The numbers that follow are not calculations or measurements: all are machine-learned estimates of what the specified method would give. Some random noise has been added.

In ML-predicted DFT (r2SCAN), the best-site segregation energy associated with the Sn_Si substitutional defect at the buried interface of ScIr (relaxed from COD 1537629)-covered Si(110) (remark: an idealized interface) is -0.51 eV.
The ML-predicted hybrid DFT (HSE06) complex binding energy (> 0 is attractive) for neutral defects for the Ru-Ti pair (Ru_Si–Ti_i) in Si-I is 2.0 eV.
The value we adopt for the ML-predicted hybrid DFT (HSE06) E_bind for neutral pair from neutral constituents (positive if bound) of Nb_{Ge}-Cᵢ in zinc-blende Si₀.₅Ge₀.₅ (an ordered alloy) is about 3.1 eV.
We consider the S_Si substitutional defect sitting between the W film and the Si(100) surface (remark: an idealized interface), for which the ML-predicted DFT (r2SCAN) best-site segregation energy is about -1.6 eV.
The ML-predicted DFT (r2SCAN) prediction for the interface segregation energy (referenced to the dopant inside the semiconductor, negative if the best interface site attracts it) of substitutional bismuth on the Si site at the interface of Si(111) with an overlayer of IrO<sub>2</sub> (remark: an idealized interface) is about -1.9 eV.
Going by ML-predicted hybrid DFT (HSE06), the binding energy (positive if they attract) (between neutral defects) for a S–Cr defect pair (Sᵢ–Cr_Si) in zinc-blende Si₀.₅Ge₀.₅ (atomically ordered alloy) should be about 1.4 eV.
Based on ML-predicted hybrid DFT (HSE06), the association energy (neutral pair from neutral constituents, positive if bound) for the (Te_{O} + Zn_{Cu}) complex in cuprite (cuprous oxide) is estimated at 0.10 eV.
The ML-predicted DFT (r2SCAN) functional places the segregation energy (energy change on moving the dopant from inside the semiconductor to its most stable interface site) for the sulfur interstitial at the interface that Ge(100) forms with Ni<sub>3</sub>Ge (remark: an idealized interface) at about -2.00 eV.
The predicted relaxed work of adhesion for a film of TiAl(101) on Ta<sub>2</sub>C(01-12) with sulfur at an areal density of 3.5 nm^-2 at the interface (remark: not checked against measurements), using ML-predicted DFT (r2SCAN), is 2.3 J/m².
ML-predicted DFT (r2SCAN) puts the dopant segregation energy (positive if the dopant prefers the semiconductor interior to every interface site) for the Ta_i defect at the IrGe/Si(111) interface (remark: an idealized interface) at about -3.2 eV.
With exchange and correlation described by ML-predicted DFT (r2SCAN), the solute segregation energy (energy with the dopant at its preferred interface site less that with it in the semiconductor) for the ZrRh<sub>3</sub>/Ge(110) heterointerface hosting the beryllium-on-Ge substitution (remark: an idealized interface) is -1.12 eV.
Entry for the Ir(111)/baddeleyite-structured ZrO<sub>2</sub>(-111) interface after the addition of a sheet density of 6.8e14 fluorine atoms per cm² (remark: not checked against measurements): ML-predicted DFT (r2SCAN) film-substrate work of separation (including relaxation, with the impurity remaining on the surface where it is more stable) = about 1.5 J/m².
Using ML-predicted hybrid DFT (HSE06), we find that the pair binding energy (energy of the isolated neutral defects minus that of the neutral pair) for a complex of carbon at a site normally held by Mo and one iron atom in place of a host Te atom at nearest-neighbour separation in monolayer MoTe<sub>2</sub> is about 2.2 eV.
For a nearest-neighbor Sb_{Si}–Be_{Ge} pair in zinc-blende Si0.5Ge0.5 (F-43m, alloy with ordered site occupancy), the E_b for neutral defects (> 0 is attractive) at the ML-predicted hybrid DFT (HSE06) level of theory is 1.8 eV.
Checked the ML-predicted DFT (r2SCAN) interface segregation energy for one nitrogen atom in place of a host Si atom placed at the V<sub>2</sub>H-on-Si(100) interface (remark: an idealized interface) and got about -3.0 eV.
The predicted interfacial work of separation (both surfaces relaxed, impurity retained by the one that binds it more strongly) for the Nb(110)-on-YB-terminated YB<sub>2</sub>(11-21) interface carrying 3.1 atoms of boron per square nanometre (remark: not checked against measurements), using ML-predicted DFT (r2SCAN), is 3.8 J/m².
